Estimates from a network trained on simulations for real and hypothetical materials

Crystal  Symmetry  Method  L*
orthorhombic Pt1 Ru4 Ta1  No. 69  ML-DFT-r2SCAN  85.9
tetragonal Ca2 Cu4 Ge1 Sn3  No. 115  ML-DFT-r2SCAN  75.2
Ba2CaAg3Bi4  P-43m  ML-r2SCAN+rVV10  70.7
tetragonal Al4 Co5 Mg1  No. 123  ML-DFT-r2SCAN  76.7